orthorhombic LaCl3 (010) surface (space group Cmcm, no. 63), from the bulk band edges
functional: ML-DFT-HSE06
valence band maximum below the vacuum level: 8.49 eV

a-Sc0.8Sm0.2O0.91N0.39 on Si
functional: ML-r²SCAN with hybrid band edges
remark: a learned potential made the glass; this method failed a lab check; 4f levels left out
conduction band lineup (Sc0.8Sm0.2O0.91N0.39 measured from Si): 1.18 eV